Estimates, from a fitted model

# ML-estimated forbidden gap [eV]; ML-estimated energy of formation [eV/atom]; ML-estimated bulk modulus [GPa]
Zn2SeSO7 | 5.22 -1.52 56
CuTeSe2 | 0.83 -0.11 45.8
Cu0.01Zn0.99Cr2Te4 (copper zinc chromium telluride) | 0.61 -0.47 57
Li2MnCoO4 | 1.62 -1.97 129
Cs3Sb0.07Bi1.93Cl9 | 3.10 -1.63 13.7
Ca4Lu3DyO10 (calcium lutetium dysprosium oxide) | 5.51 -3.61 124
ScNb2NO5 | 2.52 -2.86 197
NbClO | 1.55 -2.15 46.2
AlZn2AgPtS6 | 1.96 -0.78 69
Rb0.4K0.6Na5Be8O11 | 5.31 -2.55 72
Ag3As0.85Sb0.15S3 | 2.04 -0.17 28.5
Li3SbSe3.88S0.12 | 1.79 -0.86 26.8
Ba1.98Ag0.02Re6S11 | 0.98 -0.93 55
In5.92Al0.08Se7 (indium aluminum selenide) | 0.86 -0.59 39.6
K2Ce(AsO4)2 | 2.67 -2.28 46.3
Al0.323La0.017Ga1.52In0.14O3 | 4.96 -2.42 175
MgSb3Ag3O7 | 2.69 -1.29 57
Ca2NdSbO6 | 4.08 -2.99 140
SbP4HO12 | 5.08 -2.11 35.2
CsNdGeO4 | 5.25 -2.73 70
RbGdZnTe3 (Cmcm) | 2.05 -1.24 21.8
NaInS1.8Se0.2 | 2.83 -1.07 44.9
CsLiSi2O5 | 7.23 -2.92 46.3
TaAg7Se6 (tantalum silver selenide) | 1.01 -0.32 46.3
NaYSe0.5S1.5 (R-3m) | 3.62 -2.08 46.7
Hf3Ge2H6Cl4 (P-1) | 2.51 -0.94 30.3
LiSiBiSe4 (P21/c) | 1.34 -0.65 30.0
ZnAg2GeS4 | 2.54 -0.49 62
Ga5AgHg2S10 (gallium silver mercury sulfide) | 2.31 -0.69 47.6
K0.97Na0.03HgSb (potassium sodium mercury antimonide) | 0.21 -0.37 23.3
In0.34Ga0.66N | 2.20 -0.48 167
AgIn0.61Ga0.39Se2 (silver indium gallium selenide) | 1.47 -0.48 47.4